Estimates, from a fitted model

# ML-estimated bulk modulus [GPa]; ML-estimated enthalpy of formation [eV/atom]; ML-estimated volume per atom [Å³]; ML-estimated thermal conductivity κ [W/(m K)]
Ta₀.₉₂W₀.₀₈: 206 -0.02 17.9 41
CrAgTe₂: 45.6 -0.32 25 0.64
Cd₂SiS₄: 47.4 -0.82 23 1.6
Sr₂PtO₄: 130 -2.21 14.0 2.8
CaK₂Ge₂O₆: 63 -2.34 15.5 2.3
Zn0.97Mn0.03Se: 64 -0.85 23 9
Tm₀.₉₄Tb₀.₀₆: 45.6 -0.09 30 10
La0.59Sr0.41MnO3: 151 -2.80 11.6 10
Zr₁.₆₈Pt₂Sn₁.₃₂: 161 -0.98 18.6 5.6
Sr₂EuP₂: 41.8 -1.34 30 2.3
C2/c K₂Ti₂Se₅: 25.4 -1.35 27 0.79
CdZrO₃: 159 -2.81 12.9 5.2
Ni₀.₀₆V₀.₉₄: 171 -0.06 13.6 26
NdFe₇O₁₂: 195 -1.99 10.7 5.7
NaInCr₄O₈: 179 -2.28 10.7 5.2
La₂Re₃O₇: 152 -2.43 13.3 2.9